Properties predicted by machine learning for real and hypothetical materials (not calculations):

[ML-r2SCAN] Rh₆O₅ (space group P4/mmm): net magnetic moment μ = 0.000 μ_B/atom